Machine-learning estimates for real and hypothetical materials (not calculations)

With ML-r2SCAN+rVV10 with HSE06 band edges, we obtain for Cu3Au(111) on HfSiO4(100) (zircon structure) an electron barrier of 2.75 eV.